ML-HSE gives MgSc4MnAl4N10 (space group I4/m) an estimated energy band gap of 1.31 eV.
ML-GW (G0W0 from r2SCAN) gives Y2MgZn2S6 (space group #12) an estimated energy band gap of 3.60 eV.
ML-GW (G0W0 from r2SCAN) gives Fe3NbO7 (space group C2221) an estimated energy band gap of 2.24 eV.
ML-HSE predicts that Li2PbCdBr6 (space group #14) has an estimated energy band gap of 4.01 eV.
ML-HSE predicts that Ca4HfTi5O16 (space group #1) has an estimated energy band gap of 4.26 eV.
ML-HSE gives AcF2At (space group #164) an estimated energy band gap of 4.06 eV.
ML-HSE06+D3 predicts that Tl2SnTeS2 (space group #36) has an estimated energy band gap of 1.48 eV.
ML-HSE predicts that LuY2ScSe6 (space group #146) has an estimated energy band gap of 2.64 eV.
ML-HSE predicts that HfMg2Cr4SnS12 (space group #3) has an estimated energy band gap of 1.76 eV.
ML-HSE predicts that Ir9B13Cl2N3O4MnS (space group #2) has an estimated energy band gap of 0.55 eV.
ML-DD-r2SCANH with spin-orbit coupling gives SiNH (space group #29) an estimated energy band gap of 7.35 eV.
ML-HSE gives RbCuHfSeS2 (space group Cmcm) an estimated energy band gap of 1.37 eV.
ML-HSE predicts that vuagnatite (CaAlSiO4(OH)) has an estimated energy band gap of 7.35 eV.
ML-HSE gives K2CeY2Te3S3 (space group #9) an estimated energy band gap of 1.38 eV.
ML-HSE predicts that CaLu3S3Br5 (space group #6) has an estimated energy band gap of 4.01 eV.
ML-HSE gives KTiVTe2O10 (space group #87) an estimated energy band gap of 2.61 eV.
ML-HSE predicts that Tl2SnI2 (space group #166) has an estimated energy band gap of 0.89 eV.
ML-HSE gives Rb9Sr2Gd3F24 (space group C2/m) an estimated energy band gap of 3.32 eV.
ML-HSE gives CaAu2BiP (space group #11) an estimated energy band gap of 0.00 eV.
ML-HSE gives Pt5Au2Zn (space group #139) an estimated energy band gap of 0.00 eV.
ML-HSE gives LaBN2O (space group P3m1) an estimated energy band gap of 2.65 eV.
ML-GW (G0W0 from r2SCAN) gives AgYbAlF6 (space group P-31c) an estimated energy band gap of 2.18 eV.
ML-HSE predicts that Y28Zr7Sn2Sb36 (space group #1) has an estimated energy band gap of 0.00 eV.
an ML model of an optimally tuned hybrid with spin-orbit coupling gives Mg(NH)Cl (space group P63mc) an estimated energy band gap of 7.29 eV.